## tetragonal Hf₁₁Pu₂As₂I₂N₁₂ (P4/nmm)
ML-r2SCAN+rVV10 results
ε″ (interband, 3 eV): 5.43

## orthorhombic manganese hafnium nitride MnHf₂N₃ (Immm)
ML-r2SCAN meta-GGA results
ε″ (interband, 3 eV): 8.8

## hexagonal Co₆GeSi (P-6m2)
ML-r2SCAN meta-GGA results
ε″ (interband, 3 eV): 13.0

## tetragonal intermetallic LaY₂Ni (P4/mmm)
ML-r2SCAN meta-GGA results
ε″ (interband, 3 eV): 9.7

## hexagonal SbSc₄C₂S (P-6m2)
ML-r2SCAN meta-GGA results
ε″ (interband, 3 eV): 8.9

## trigonal Pd₂Ag₂Ga₃Y₂Ca (P-3m1)
ML-r2SCAN meta-GGA results
ε″ (interband, 3 eV): 7.27

## Y2Si2AsSe (P4mm)
ML-r2SCAN meta-GGA results
ε″ (interband, 3 eV): 10.5

## SrIr2GeP (I4mm)
ML-r2SCAN meta-GGA results
ε″ (interband, 3 eV): 10.8

## Ca3Ir4Ga7 (C2/m)
ML-r2SCAN meta-GGA results
ε″ (interband, 3 eV): 11.2

## orthorhombic C₃Ir₃Pd₂ (Immm)
ML-r2SCAN meta-GGA results
ε″ (interband, 3 eV): 15.7

## trigonal intermetallic Y₄Sc₂Zn₃Au₃ (P-3m1)
ML-r2SCAN meta-GGA results
ε″ (interband, 3 eV): 9.4

## rhombohedral intermetallic Sc₄MgCo₃ (R-3m)
ML-r2SCAN meta-GGA results
ε″ (interband, 3 eV): 14.8

## SmCuGa3 (R3)
ML-r2SCAN meta-GGA results
ε″ (interband, 3 eV): 19.0

## tetragonal silver hafnium telluride AgHf₂Te₂ (I4/mmm)
ML-r2SCAN meta-GGA results
ε″ (interband, 3 eV): 10.2

## orthorhombic ytterbium ruthenium molybdenum nitride YbRu₂MoN (Cmcm)
ML-r2SCAN meta-GGA results
ε″ (interband, 3 eV): 19.9

## cubic intermetallic ScAuZnMn (F-43m)
ML-r2SCAN meta-GGA results
ε″ (interband, 3 eV): 9.5